Surrogate-model predictions

[ML-estimated hybrid DFT (HSE06)] hexagonal La2O3 (P-3m1, No. 164), Cd_La–P_O center: E_bind for Cd_La^{-} + P_O^{7+} -> (Cd_La-P_O)^{6+} (positive means attraction) = 2.37 eV
[surrogate hybrid DFT (HSE06)] cubic BAs (F-43m, No. 216), Ga_B–Sr_B center: E_bind for Ga_B^{0} + Sr_B^{+} -> (Ga_B-Sr_B)^{+} (positive means attraction) = 0.19 eV
[surrogate hybrid DFT (HSE06)] 4H-SiC, Ag_C–N_i center: E_bind for Ag_C^{+} + N_i^{+} -> (Ag_C-N_i)^{2+} (positive means attraction) = 1.23 eV
[ML-predicted hybrid DFT (HSE06)] rutile GeO2, Br_i migration, 1+ charge state: migration barrier = 0.64 eV
[surrogate DFT (r2SCAN)] θ-Al2O3, Mn_i migration, 1+ charge state: migration barrier = 0.37 eV
[ML-hybrid DFT (HSE06)] zinc-blende GaAs (F-43m), Zr on Ga's site next to a vacancy of Ga: E_bind for Fermi level in the middle of the gap (positive means attraction) = 1.03 eV
[surrogate hybrid DFT (HSE06)] cubic CdTe, Al_Cd–H_i center: E_bind for Al_Cd^{+} + H_i^{+} -> (Al_Cd-H_i)^{2+} (positive means attraction) = -0.21 eV
[ML-predicted hybrid DFT (HSE06)] monoclinic ZrO2, Ba_Zr–K_Zr center: E_bind for Ba_Zr^{2-} + K_Zr^{3-} -> (Ba_Zr-K_Zr)^{5-} (positive means attraction) = -0.38 eV